Estimates, from a fitted model

For each compound: ML-estimated forbidden gap [eV]; ML-estimated Debye temperature [kelvin]; ML-estimated thermal conductivity [W/(m K)]; ML-estimated Vickers hardness [HV]
RbLi2BiS3 | 2.0 210 0.69 119
Rb2CIF9 | 4.6 160 0.54 93
Co0.95Ca0.05Sb2O5.85N0.1 | 2.1 500 9 848
In2Ga5P7 | 2.2 390 18 730
RbNaCrO4 | 2.7 290 1.7 218
BaCdSe2 | 2.3 200 0.9 159
LaMg3P3 | 1.1 400 3.4 434
Ba3Tb2V4O16 | 3.1 340 2.0 447
Cs3Cr0.5Bi1.5Br9 | 2.1 120 0.26 66
Al0.9In0.1Se | 2.4 230 3.8 201
MoS1.47O0.53 (P63/mmc) | 1.9 330 32 665
Sr1.8Pb1.2CoON2 | 1.0 260 1.8 439
LaGa2As2 | 0.32 290 3.0 408
Ce0.77Nd0.23O1.95 | 3.2 440 6.9 856
Ti0.024Pb0.376Zn0.3Sr0.3MoO4 | 3.0 300 1.4 413
TlScP2O7 | 5.0 400 2.2 534